- BaHg₂As₂ (space group I4/mmm): ML-r2SCAN meta-GGA minimum plasma frequency 1.15 eV
- Fe₅Cu (space group Cccm): ML-r2SCAN meta-GGA minimum plasma frequency 5.88 eV
- RhAuCd₂ (space group P4/mmm): ML-r2SCAN meta-GGA minimum plasma frequency 4.56 eV
- Mg₄IrCu (space group P2/m): ML-r2SCAN+rVV10 minimum plasma frequency 4.44 eV
- YRh₂Si₂ (space group I4/mmm): ML-r2SCAN meta-GGA minimum plasma frequency 3.76 eV
- La₄RhAsAu₂ (space group P2/m): ML-r2SCAN+rVV10 minimum plasma frequency 2.42 eV
- La₂Pt₄AgSi₃ (space group P-4m2): ML-r2SCAN meta-GGA minimum plasma frequency 2.74 eV
- Zr₂Co₂Ge (space group P4/mbm): ML-r2SCAN meta-GGA minimum plasma frequency 2.05 eV
- CaMn₄Se₈ (space group R-3m): ML-r2SCAN meta-GGA minimum plasma frequency 1.33 eV
- PrMn₂Nb₁₂Re₂Ni₂ (space group C2/m): ML-r2SCAN meta-GGA minimum plasma frequency 1.86 eV
- InBi₆Rh₂ (space group P31m): ML-r2SCAN meta-GGA minimum plasma frequency 2.83 eV
- Sm₂Ni₂In (space group Cmmm): ML-r2SCAN meta-GGA minimum plasma frequency 2.98 eV
- Mn₂Rh₃Sn (space group Cmmm): ML-r2SCAN meta-GGA minimum plasma frequency 2.97 eV
- Zn2InO4 (space group P2/m): ML-r2SCAN meta-GGA minimum plasma frequency 0.64 eV
- Ba₃Ga₂Si₄ (space group C2/m): ML-r2SCAN meta-GGA minimum plasma frequency 1.91 eV
- La₆Sb₄AsP₄ (space group R3m): ML-r2SCAN+rVV10 minimum plasma frequency 1.08 eV